Estimates, from a fitted model

# ML-estimated average volume per atom [Å³]; ML-estimated fusion temperature [kelvins]; ML-estimated thermal conductivity λ [W m⁻¹ K⁻¹]
K₂TeH₆O₁₀: 11.94, 547, 1.02
BaSe₃O₆: 16.67, 847, 1.35
BiO₈TlW₂: 14.41, 1209, 1.25
cesium europium sulfide (CsEu₃S₁₀): 24.5, 1152, 1.43
CaW₀.₈₇S₀.₁₃O₄: 12.96, 1672, 2.92
BaAgSbSe₃: 28.3, 1032, 0.437
KAl(NH₂)₄: 10.06, 646, 2.06
sodium iridium oxide (Na₈IrO₆): 13.20, 1153, 3.16
bismuth barium fluoride (Bi₂BaF₁₂): 15.40, 612, 0.97
Rh3(SrS)2: 20.0, 1587, 12.0
SrEr₂Si₃O₁₀: 12.85, 1895, 2.11
BrF₃LiSb (I4̄2m, no. 121): 18.17, 558, 0.79
scandium yttrium antimonide (ScY₃Sb₅): 26.2, 1787, 11.2
LuGeAu₀.₉₅Mn₀.₀₅: 19.68, 1578, 2.55
Ba2Cu3V4: 21.0, 1016, 3.66
CdH4C3SClO3: 12.72, 541, 1.34